Na₄ScIn₃S₈ (R3̄m), V_S center, in the growth that favours it most by ML-r2SCAN+rVV10 with HSE06 band edges (remark: further charges may be stable) -> formation energy for EF in the middle of the band gap 0.82 eV
Sr₄Y₂Cu₂O₉ (P4₂/nnm) by ML-r2SCAN -> K0 117 GPa
Ca₈Cr₇MoO₃₂ (P1) by ML-evGW0 -> predicted bandgap energy 5.22 eV
Ca₂V₃O₈ (C2/m), v_V⁰ center, V-rich by ML-r2SCAN+U -> energy of formation 5.26 eV